Surrogate-model predictions

Crystal	Theory	Remark	Work of separation [J/m²]
Fm-3m LiH (100)/Fd-3m ZnGa2O4 (110) stack	ML-estimated r2SCAN+rVV10	-	1
Cmcm HfSi2 (021)/P63/mmc ScTe (10-11) stack	ML-estimated r2SCAN+rVV10	-	1.8
F-43m YNiSb (110)/R-3m KNdS2 (10-14) stack	ML-estimated r2SCAN+rVV10	-	0.9
P-62m Pd2Ge (10-10)/P-3m1 Nd2O3 (0001) stack	ML-estimated r2SCAN+rVV10	this method failed a lab check: work of separation	1.2